Approximate values from a learned model for known or invented materials (not simulated directly):

Within ML-r2SCAN+rVV10, samarium indium sulfide (SmIn2S4) (P4/nnc) is found to have a bulk elastic modulus of 47.1 GPa. Within ML-r2SCAN, Sb2Ge2O7 (P-1) is found to have a bulk elastic modulus of 31.3 GPa. CsRb(SH)(SeH) (Pm) was studied in ML-r2SCAN+rVV10, where its bulk elastic modulus equals 12.9 GPa. WMo2Tc (Fm-3m) was studied in ML-r2SCAN, where its bulk elastic modulus equals 299 GPa. Within ML-r2SCAN+rVV10, Sr32Sb5Au4Se15 (I-4) is found to have a bulk elastic modulus of 36.4 GPa. Within ML-r2SCAN+U, cesium zinc fluoride (Cs2ZnF6) (Fm-3m) is found to have a bulk elastic modulus of 18.7 GPa. W3MoC4 (Imm2) was studied in ML-r2SCAN, where its bulk elastic modulus equals 367 GPa. technetium copper silicide (Tc2CuSi2) (Immm) was studied in ML-r2SCAN+rVV10, where its bulk elastic modulus equals 237 GPa. Within ML-r2SCAN, the Y-Au-Al compound Y3Au3Al8 (Fm-3m) is found to have a bulk elastic modulus of 102 GPa. nickel cadmium oxide (NiCd2O3) (P-3m1) was studied in ML-r2SCAN, where its bulk elastic modulus equals 166 GPa. Within ML-r2SCAN+rVV10, La6Bi3SbSe2 (C2/m) is found to have a bulk elastic modulus of 60 GPa. Within ML-r2SCAN, ZrVCrFe5IrPt (P4/mmm) is found to have a bulk elastic modulus of 158 GPa. NiTe4PdSe2 (R-3) was studied in ML-r2SCAN+rVV10, where its bulk elastic modulus equals 53 GPa. Within ML-r2SCAN, Mg4Fe10Ni6PdPt5 (Cm) is found to have a bulk elastic modulus of 161 GPa. magnesium nickel carbide (MgNi3C2) (P6_3/mmc) was studied in ML-r2SCAN, where its bulk elastic modulus equals 185 GPa. Within ML-r2SCAN, Sc2Zr2SiO6(BO3)2 (C2) is found to have a bulk elastic modulus of 198 GPa.